Similarly, the ML-estimated specific resistance of NaSr is 17.8 μΩ cm.
Similarly, the ML-estimated thermal conductivity of Ag<sub>2</sub>I<sub>3</sub>Na is 0.49 W/(m K).